Within ML-PBEsol+U, ordered Zr0.5Ti0.5Cr2O4 in I41/a, No. 88 (remark: without LO-TO splitting) is found to have a highest phonon wavenumber at q = 0 (without LO–TO splitting) of 680 cm^-1.

Within ML-r²SCAN, Al3 Fe3 Ga1 O24 Sr6 Zn3 in P-1, No. 2 (remark: without LO-TO splitting) is found to have a highest phonon wavenumber at q = 0 (without LO–TO splitting) of 838 cm^-1.

Within ML-r²SCAN, ordered DyBr0.125Cl0.875O in R3, No. 146 (remark: without LO-TO splitting) is found to have a highest phonon wavenumber at q = 0 (without LO–TO splitting) of 578 cm^-1.

Within ML-r2SCAN+U, NdGeO3 in Pnma (remark: without LO-TO splitting) is found to have a highest phonon wavenumber at q = 0 (without LO–TO splitting) of 682 cm^-1.

Within ML-r²SCAN, Bi6 F24 Mg1 Zn2 in P-1, No. 2 (remark: without LO-TO splitting) is found to have a highest phonon wavenumber at q = 0 (without LO–TO splitting) of 535 cm^-1.

LaCoO3 (lanthanum cobaltite) in C2/c, No. 15 was studied in ML-PBEsol+U (remark: without LO-TO splitting), where its highest phonon wavenumber at q = 0 (without LO–TO splitting) equals 645 cm^-1.

Within ML-r²SCAN, Zn3(AsO4)2 (zinc arsenate) in C2/c, No. 15 (remark: without LO-TO splitting) is found to have a highest phonon wavenumber at q = 0 (without LO–TO splitting) of 882 cm^-1.

Ga1 Li1 O6 Ti2 in C2/c, No. 15 was studied in ML-r²SCAN (remark: without LO-TO splitting), where its highest phonon wavenumber at q = 0 (without LO–TO splitting) equals 845 cm^-1.

Within ML-r²SCAN, Ge1 P2 Sr1 in C2/c, No. 15 (remark: without LO-TO splitting) is found to have a highest phonon wavenumber at q = 0 (without LO–TO splitting) of 390 cm^-1.

As1 Sc3 Se6 in C2, No. 5 was studied in ML-r²SCAN (remark: without LO-TO splitting), where its highest phonon wavenumber at q = 0 (without LO–TO splitting) equals 280 cm^-1.

Li2RuC6 in R-3m was studied in ML-HSE (remark: without LO-TO splitting), where its highest phonon wavenumber at q = 0 (without LO–TO splitting) equals 1943 cm^-1.

LuTaO4 (lutetium tantalate) in C2/m, No. 12 was studied in ML-r²SCAN (remark: without LO-TO splitting), where its highest phonon wavenumber at q = 0 (without LO–TO splitting) equals 884 cm^-1.

Within ML-r2SCAN+rVV10, Be10 Ca3 P12 Zn5 in C2, No. 5 (remark: without LO-TO splitting) is found to have a highest phonon wavenumber at q = 0 (without LO–TO splitting) of 583 cm^-1.

Within ML-r²SCAN, Ge1 K2 Se4 Zn1 in I-4, No. 82 (remark: without LO-TO splitting) is found to have a highest phonon wavenumber at q = 0 (without LO–TO splitting) of 281 cm^-1.

Cu3Mg(OH)6Cl2 in P-3m1 was studied in ML-r2SCAN+rVV10 (remark: without LO-TO splitting), where its highest phonon wavenumber at q = 0 (without LO–TO splitting) equals 3645 cm^-1.

Within ML-r²SCAN, Mn1 Sb3 Ti2 in P63/mmc, No. 194 (remark: without LO-TO splitting) is found to have a highest phonon wavenumber at q = 0 (without LO–TO splitting) of 264 cm^-1.

Within ML-r²SCAN, Ni3 Sb4 Ti3 in I-43d, No. 220 (remark: without LO-TO splitting) is found to have a highest phonon wavenumber at q = 0 (without LO–TO splitting) of 288 cm^-1.

Within ML-r²SCAN, Pd1 Ru1 Sb2 Ti2 in I-42d, No. 122 (remark: without LO-TO splitting) is found to have a highest phonon wavenumber at q = 0 (without LO–TO splitting) of 259 cm^-1.

Al2 Nb1 O9 Sr3 in P-3m1, No. 164 was studied in ML-r2SCAN+U (remark: without LO-TO splitting), where its highest phonon wavenumber at q = 0 (without LO–TO splitting) equals 831 cm^-1.

C5H3NOS in P21/c, No. 14 was studied in ML-r²SCAN (remark: without LO-TO splitting), where its highest phonon wavenumber at q = 0 (without LO–TO splitting) equals 3230 cm^-1.

Within ML-HSEsol, Ga4 Ge1 S4 in Pa-3, No. 205 (remark: without LO-TO splitting) is found to have a highest phonon wavenumber at q = 0 (without LO–TO splitting) of 384 cm^-1.

Within ML-r²SCAN, BaPbLa2Ga2O8 in P-1 (remark: without LO-TO splitting) is found to have a highest phonon wavenumber at q = 0 (without LO–TO splitting) of 713 cm^-1.

Cu2 O4 Ti1 Zn1 in P2221, No. 17 was studied in ML-PBEsol+U (remark: without LO-TO splitting), where its highest phonon wavenumber at q = 0 (without LO–TO splitting) equals 754 cm^-1.

LiAlSe2 (lithium aluminum selenide) in I-42d, No. 122 was studied in ML-r2SCAN+rVV10 (remark: without LO-TO splitting), where its highest phonon wavenumber at q = 0 (without LO–TO splitting) equals 400 cm^-1.

Within ML-r2SCAN+U, Cr2 Cu1 O8 Pa1 in F-43m, No. 216 (remark: without LO-TO splitting) is found to have a highest phonon wavenumber at q = 0 (without LO–TO splitting) of 851 cm^-1.

Within ML-r2SCAN+U, Ag1 Ni2 O6 Se1 in P1, No. 1 (remark: without LO-TO splitting) is found to have a highest phonon wavenumber at q = 0 (without LO–TO splitting) of 676 cm^-1.

Gd2Sn2S7 in P21/c was studied in ML-r²SCAN (remark: without LO-TO splitting), where its highest phonon wavenumber at q = 0 (without LO–TO splitting) equals 408 cm^-1.

Within ML-r2SCAN+U, Li1 Mg7 O24 Ti8 in Pm-3m, No. 221 (remark: without LO-TO splitting) is found to have a highest phonon wavenumber at q = 0 (without LO–TO splitting) of 764 cm^-1.

Within ML-r2SCAN+rVV10, Pb1 S5 Sn2 in Pnma, No. 62 (remark: without LO-TO splitting) is found to have a highest phonon wavenumber at q = 0 (without LO–TO splitting) of 362 cm^-1.

Ag3ScGeO5 in P-1 was studied in ML-r²SCAN (remark: without LO-TO splitting), where its highest phonon wavenumber at q = 0 (without LO–TO splitting) equals 743 cm^-1.

Fe1 Ni2 Te3 in I-4m2, No. 119 was studied in ML-r2SCAN+rVV10 (remark: without LO-TO splitting), where its highest phonon wavenumber at q = 0 (without LO–TO splitting) equals 246 cm^-1.

Within ML-r²SCAN, Cu3 Ge2 Y1 in P-3m1, No. 164 (remark: without LO-TO splitting) is found to have a highest phonon wavenumber at q = 0 (without LO–TO splitting) of 245 cm^-1.